These calculated values have been blurred a little, so none is exact.

In the approximate r²SCAN description of Be on Ga's site next to N on O's site in β-Ga2O3 (C2/m), the (2-/1-) CTL above the VBM is 2.6 eV.
The approximate r²SCAN functional places the (2+/3+) CTL above the VBM for a C vacancy complexed with S at the C position in 4H-SiC (No. 186) at 0.6 eV.
The entry for Hf in Pt at 550 K records the approximate r²SCAN grain-boundary segregation free energy ΔG_seg as about 0.0 eV.
In approximate HSE, the complex binding energy (neutral defects, > 0 is attractive) associated with Ga at the Al position complexed with Ca at the Al position in wurtzite AlN is 0.45 eV.
Here the separation work for a SrS2(100) (I4/mcm)/Ge2Sb2Te5(0001) (P-3m1) stack is given by approximate r2SCAN+rVV10 as 0.60 J/m^2.
Approximate r²SCAN upper-bound migration barrier for 3D percolation for interstitial Ga (Ga_i) diffusion in zircon-type HfSiO4 (q = +1): about 1.7 eV.
Note that the approximate r2SCAN+rVV10 unrelaxed work of adhesion for the 1T-TaSe2–single-layer ZrSe3 interface is about 0.5 J/m^2.
Approximate r2SCAN+rVV10 with HSE06 band edges puts the barrier height for holes going from phosphorene to HfNBr for HfNBr on phosphorene (remark: this method failed a lab check: barrier for holes) at 1.14 eV.
The short answer is that the approximate dielectric-dependent hybrid + spin-orbit coupling barrier height for electrons going from β-Al0.5Ga1.5O3 to β-AlIn0.5Ga0.5O3 for the interface of β-(Al0.25Ga0.75)2O3 with β-AlIn0.5Ga0.5O3 on β-Al0.5Ga1.5O3(001) is -0.44 eV.
The approximate r²SCAN value of the unrelaxed W_sep for crystalline Mo3WC4 on amorphous ZrO2 with 7 O/nm² between them (remark: a learned potential made the glass) is 2.68 J/m^2.
In this work, the separation work for R3m GeTe(11-20) on Cm B4C(010) at the approximate r2SCAN+rVV10 level is 3.07 J/m^2.
For the (0/1+) CTL above the VBM of interstitial H complexed with N on the B site in hexagonal BN, approximate HSE yields 3.3 eV.
This section concerns BN(0001) (P63/mmc) on a Ca2Si(100) (Pnma) substrate, whose barrier height for electrons going from Ca2Si to BN in approximate r2SCAN+rVV10 with HSE06 band edges is about -0.2 eV.
Question: For Si on a lattice site complexed with B on a lattice site in diamond-cubic Ge, what is the lowest obtained energy ΔE_min at 4.01 Å defect spacing and charge -1, measured from the closest-pair configuration in approximate r²SCAN? Answer: about 0.3 eV.
For crystalline ZrN on amorphous HfSiO4 (remark: a learned potential made the glass), the unrelaxed W_sep expected from approximate r²SCAN is 2.0 J/m^2.
The lowest obtained energy ΔE_min at 3.74 Å defect spacing and charge -1, measured from the closest-pair configuration that approximate r²SCAN assigns to Be at the Ga position complexed with As at the N position in alpha-GaN (remark: As_N–Be_Ga can rearrange into a lower defect) is about 0.56 eV.
We report the approximate HSE metastable (2-/1-) CTL above the VBM for Sr at the Hf position complexed with S at the O position in monoclinic HfO2 (No. 14) as about 2.83 eV.
Evaluating the complex binding energy (Ge_Si¹⁻ + Sn_Si¹⁻ → (Ge_Si–Sn_Si)²⁻, > 0 is attractive) for Sn at the Si position complexed with Ge at the Si position in low quartz (SiO2) (remark: the host may rearrange around Ge_Si–Sn_Si(-2); a lower state of Ge_Si–Sn_Si(-2) may be missing) with approximate HSE gives about 1.14 eV.
